Rough figures, taken from calculations and perturbed at random.

For Hg0.25Mg0.75S0.6875Te0.3125/InAs0.375P0.375Sb0.25 on InAs(110) (remark: this method failed a lab check: barrier for electrons), approximate HSE06 + SOC gives the band offset CBM(InAs₀.₃₇₅P₀.₃₇₅Sb₀.₂₅) − CBM(Hg₀.₂₅Mg₀.₇₅S₀.₆₈₇₅Te₀.₃₁₂₅) as -0.6 eV.
Property: solute–vacancy pair binding energy (negative = repulsive); system: Ti migration by the vacancy mechanism in Cu (Fm-3m, fcc, on Cu's site, paired with a vacancy of Cu); approximate r2SCAN meta-GGA value: 0.04 eV.
Entry for a vacancy of O next to a vacancy of O in cubic Sc2O3 (Ia-3): approximate r2SCAN meta-GGA association energy (V_O[-] + V_O[0] → (V_O-V_O)[-], isolated defects minus complex) = about 0.50 eV.
The short answer is that the approximate r2SCAN meta-GGA vacancy formation energy for the germanium–vacancy pair moving on the molybdenum sublattice in Mo is about 3.00 eV.
With the approximate HSE06 hybrid DFT functional, the 3D migration barrier for the sulfur–vacancy pair moving on the silicon sublattice in Si (net charge 0) (remark: By r2SCAN's final energies the form with 2 unpaired electrons is 0.03 eV lower, but its own barrier failed a test; By HSE06's final energies the form with 2 unpaired electrons is 0.12 eV lower, but its own barrier failed a test) works out to about 2.03 eV.
Approximate r²SCAN+rVV10 with HSE06 band edges puts the band offset CBM(SiC₂N₄) − CBM(Ca₂SnO₄) for cubic SiC₂N₄(110) on top of orthorhombic Ca₂SnO₄(101) at about 0.26 eV.
Applied to As in a void on the film side of the a-Ni₀.₅₀Si₀.₅₀/Si interface (sample 3, site 2, coordinated by 1 Ni and 6 Si), approximate HSE06 + SOC gives the change in n-type Schottky barrier height as about -0.4 eV.
Method: approximate dielectric-dependent hybrid + SOC; property: band offset VBM(LaScO₃) − VBM(KTaO₃); structure: a LaScO₃/KTaO₃ heterostructure, strained to La₀.₅Bi₀.₅ScO₃ (001); value: -0.19 eV.
Turning to Sr on Hf's site next to Ta on Hf's site in monoclinic HfO2 (P21/c), the approximate r2SCAN meta-GGA (-/2-) CTL above the VBM amounts to about 3.62 eV.
Approximate r2SCAN meta-GGA puts the metastable (+/0) CTL above the VBM for the niobium-calcium pair (NbZr–CaZr) in monoclinic ZrO₂ (P2₁/c) (remark: the host may rearrange around Ca_Zr–Nb_Zr(+1)) at about 0.64 eV.
Turning to the calcium-calcium pair (CaAl–CaAl) in AlN, the approximate HSE06 hybrid DFT (-/2-) CTL below the CBM amounts to 3.91 eV.
With exchange and correlation described by approximate HSE06 hybrid DFT, the (3+/2+) CTL above the VBM for Si on Al's site next to a vacancy of Al in α-Al2O3 (R-3c) (remark: Si_Al–v_Al(+3) can rearrange into a lower defect; the host may rearrange around Si_Al–v_Al(+3); Si_Al–v_Al(+2) can rearrange into a lower defect; the host may rearrange around Si_Al–v_Al(+2); Si_Al–v_Al can rearrange into a lower defect) is 0.49 eV.
At the approximate HSE06 hybrid DFT level, the dopant energy at the interface relative to that in bulk Si₀.₅Ge₀.₅ for Se substituting for Ge or Si at the Si₀.₅Ge₀.₅/Si(001) heterointerface (1.69·10¹⁴ at./cm²) (remark: the alloy is an ordered stand-in) is about 0.00 eV.
Result for the silicon-aluminum pair (SiLa–AlLa) in hexagonal La₂O₃, approximate HSE06 hybrid DFT level, metastable (0/-) CTL below the CBM: about 2.03 eV.
At the approximate r2SCAN meta-GGA level, the ΔE_seg (bulk Ge → interface) for Br in an interfacial interstitial site of the Si₀.₅Ge₀.₅/Ge(001) heterostructure (0.78·10¹⁴ at./cm²) (remark: the alloy is an ordered stand-in) is about -0.15 eV.
For the zinc–vacancy pair moving on the silver sublattice in Ag, we find the approximate r2SCAN meta-GGA solute–vacancy pair binding energy (negative = repulsive) to be 0.07 eV.
Approximate HSE06 hybrid DFT metastable (2-/3-) CTL above the VBM for the fluorine-calcium pair (Fᵢ–Ca_Zr) in monoclinic ZrO₂ (remark: Ca_Zr–F_i can rearrange into a lower defect): about 1.30 eV.
